Formula & Space group & System & Method & E$_{ads}$ of OH (HSE06+D4) [eV] \\
\hline
CaNdInO4 & I4mm & (100) surface & an ML model of the study of adsorption in HSE06+D4 (starting from r2SCAN's structures) & 0.9 \\